Estimated by a model fitted to DFT

| crystal | functional | remark | work of separation [J/m²] |
|---|---|---|---|
| cubic zinc gallate (100) covered by orthorhombic potassium aurate (010) | estimated r2SCAN+rVV10 | - | 0.98 |
| chromium(110)/beryllium aluminate (100) (olivine type) stack | estimated r2SCAN+rVV10 | this method failed a lab check: a work of adhesion's change between two substrates | 1.78 |
| rhombohedral In₆WO₁₂(0001) covered by body-centered tetragonal indium(101) | estimated r2SCAN+rVV10 | this method failed a lab check: work of separation | 0.78 |
| anti-Ruddlesden–Popper Ca₄Bi₂O(001) covered by hexagonal nickel antimonide (0001) | estimated r2SCAN+rVV10 | this method failed a lab check: work of separation | 1.5 |
| Cmcm NaAlF4(010) on Pnna BiNbO4(010) | estimated r2SCAN+rVV10 | - | 0.41 |
| cubic iron monosilicide (100) covered by cubic CsHgF₃(100) | estimated r2SCAN+rVV10 | - | 1.93 |
| cubic LuRh₂(110) covered by titanium disilicide (010) (Cmcm) | estimated r2SCAN+rVV10 | - | 4.57 |
| monoclinic Pt₃Si(111̄) covered by cubic ZrRh₃(111) | estimated r2SCAN+rVV10 | - | 4.6 |
| trigonal silver subfluoride (101̄0) covered by cubic PtSn₂(110) | estimated r2SCAN+rVV10 | - | 1.26 |
| tetragonal Ta₂Ni(110) covered by tetragonal Ta₃B₂(110) | estimated r2SCAN+rVV10 | - | 5.53 |
| tetragonal barium peroxide (001) covered by double perovskite tricalcium tungstate (101̄) | estimated r2SCAN+rVV10 | - | 0.78 |
| trigonal praseodymium oxyselenide (0001) covered by hexagonal potassium antimonide (0001) | estimated r2SCAN+rVV10 | - | 0.31 |
| trigonal praseodymium(III) oxide (011̄1) covered by bcc radium(110) | estimated r2SCAN+rVV10 | this method failed a lab check: work of separation | 0.7 |
| ruthenium aluminide (110)/tungsten trioxide (010) (monoclinic tungsten trioxide type) stack | estimated r2SCAN+rVV10 | this method failed a lab check: a work of adhesion's change between two substrates | 1.17 |
| C15 YNi₂(111) covered by hexagonal niobium diboride (101̄1) | estimated r2SCAN+rVV10 | - | 3.39 |
| bcc vanadium(110) covered by rock-salt thorium monoselenide (100) | estimated r2SCAN+rVV10 | - | 2.44 |
| fcc silver(111) covered by orthorhombic platinum silicide (011) | estimated r2SCAN+rVV10 | - | 2.1 |
| cubic nickel monoaluminide (110) covered by tetragonal molybdenum disilicide (001) | estimated r2SCAN+rVV10 | - | 2.94 |
| cubic LiZn(100) covered by cubic dititanium carbide (100) | estimated r2SCAN+rVV10 | - | 2.61 |
| monoclinic Ta₆S(001) covered by hexagonal niobium diboride (101̄1) | estimated r2SCAN+rVV10 | - | 3.81 |
| rock-salt lithium iodide (100) covered by rock-salt nickel oxide (100) | estimated r2SCAN+rVV10 | - | 0.41 |
| cubic xenon(100) covered by cubic cesium auride (110) | estimated r2SCAN+rVV10 | - | 0.2 |
| cubic germanium(110) covered by monoclinic yttrium tantalate (010) | estimated r2SCAN+rVV10 | - | 0.44 |
| trigonal Hf₂N₂S(0001) covered by delafossite cuprous chromite (11̄02) | estimated r2SCAN+rVV10 | - | 1.55 |
| cubic Ca₃BiN(100) covered by tetragonal niobium arsenide (001) | estimated r2SCAN+rVV10 | this method failed a lab check: work of separation | 2.12 |
| orthorhombic KAs(001) covered by rutile ruthenium dioxide (110) | estimated r2SCAN+rVV10 | this method failed a lab check: work of separation | 1.11 |
| cubic potassium zinc fluoride (100) covered by fluorite-type mercuric fluoride (100) | estimated r2SCAN+rVV10 | - | 0.97 |
| Pm-3m YZn(100) on Fd-3m HfW2(100) | estimated r2SCAN+rVV10 | - | 3.88 |
| R-3m KYS2(10-11) on P-3m1 SrZn2As2(0001) | estimated r2SCAN+rVV10 | - | 0.55 |
| rhenium(0001)/tantalum(V) nitride (110) (pseudobrookite type) stack | estimated r2SCAN+rVV10 | this method failed its lab check | 2.75 |
| hexagonal niobium gallium carbide (0001) covered by cubic yttrium dihydride (111) | estimated r2SCAN+rVV10 | - | 2.56 |
| Imma Zn2SnO4(001) [spinel (100)] on P4/nmm NaMgAs(001) | estimated r2SCAN+rVV10 | - | 1.32 |